1. P-3m1 SiTe2(10-10) on P-3m1 Pd3P2S8(0001): ML-r2SCAN+rVV10 with HSE06 band edges (remark: this method failed a lab check) n-type Schottky barrier 0.63 eV
2. cubic ScAl₃(100)/cubic InP(100), coincidence cell 2: ML-r2SCAN+rVV10 with HSE06 band edges (remark: this method failed a lab check) n-type Schottky barrier 0.52 eV